Properties predicted by machine learning for real and hypothetical materials (not first-principles results)

Crystal; Space group; Case; Method; Formation energy E_f [eV]
CdSnO3; No. 148; neutral O-site vacancy (VO), O-rich; ML-r2SCAN; 3.96